Estimates for ideal, clean interfaces

[ML-estimated r2SCAN+rVV10] ZrSi2(010) on a BaZnF4(110) substrate (remark: this method failed a lab check: work of separation): work of separation = 1.7 J m-2
[ML-estimated r2SCAN+rVV10] CuInS2(110) on a LaScO3(001) substrate: work of separation = 1.31 J m-2
[ML-estimated r2SCAN+rVV10] LaCuO3(01-12) on a Zr3Ge(100) substrate: work of separation = 8.1 J m-2
[ML-estimated r2SCAN+rVV10] Ta4N5(001) on a TaAs(001) substrate: work of separation = 3.54 J m-2
[ML-estimated r2SCAN+rVV10] Sn(110) on an YGe(111) substrate: work of separation = 1.36 J m-2
[ML-estimated r2SCAN+rVV10] I4/mmm WSi2(110) on P63/mmc Zr2InN(0001): work of separation = 4.5 J m-2
[ML-estimated r2SCAN+rVV10] Pm-3m YMg(110) on Fd-3m Ag2MoO4(110) (remark: this method failed a lab check: work of separation): work of separation = 3.81 J m-2
[ML-estimated r2SCAN+rVV10] CuAu3(111) on a MoP2(010) substrate: work of separation = 1.76 J m-2
[ML-estimated r2SCAN+rVV10] Ni3C(11-23) on a ScTe(10-11) substrate: work of separation = 2.9 J m-2
[ML-estimated r2SCAN+rVV10] Pm-3n V3Si(100) on Fm-3m Rh(111): work of separation = 5.65 J m-2
[ML-estimated r2SCAN+rVV10] TaAs(001) on a DyCl3(001) substrate (remark: this method failed a lab check: work of separation): work of separation = 0.64 J m-2
[ML-estimated r2SCAN+rVV10] ZrRh3(100) on a TiSi2(111) [Fddd] substrate: work of separation = 5.02 J m-2
[ML-estimated r2SCAN+rVV10] Th(100) on a BaTe2(101) substrate (remark: this method failed a lab check: work of separation): work of separation = 2.35 J m-2
[ML-estimated r2SCAN+rVV10] VB2(10-11) on a BaSnO3(110) substrate (remark: this method failed a lab check: work of separation): work of separation = 2.32 J m-2
[ML-estimated r2SCAN+rVV10] NaBr(110) on a ZnGa2O4(110) substrate: work of separation = 0.67 J m-2
[ML-estimated r2SCAN+rVV10] P63/mmc Hf(0001) on P42/mnm MoO2(101): work of separation = 4.61 J m-2
[ML-estimated r2SCAN+rVV10] Hf(0001) on a Pd(110) substrate: work of separation = 5.66 J m-2
[ML-estimated r2SCAN+rVV10] Im-3m Ta(110) on I4/mcm Mo5Ge3(110): work of separation = 4.45 J m-2
[ML-estimated r2SCAN+rVV10] AuZn(100) on a SrNbO3(100) substrate: work of separation = 1.93 J m-2
[ML-estimated r2SCAN+rVV10] AgScO2(01-12) on a SiO2(001) [I-42d] substrate: work of separation = 2.31 J m-2
[ML-estimated r2SCAN+rVV10] Pd4Se(100) on a ZnGeN2(010) substrate (remark: this method failed a lab check: work of separation): work of separation = 2.59 J m-2
[ML-estimated r2SCAN+rVV10] Fm-3m TaC(100) on F-43m GaSb(100) (remark: this method failed a lab check: work of separation): work of separation = 1.27 J m-2
[ML-estimated r2SCAN+rVV10] YAlO3(100) on a Ca2ZnN2(001) substrate: work of separation = 0.9 J m-2
[ML-estimated r2SCAN+rVV10] Ti(0001) on Ta-ended Ta2B(001) (CuAl2 structure) (remark: this method has passed no lab check, and failed one on pairs that react): work of separation = 4.66 J m-2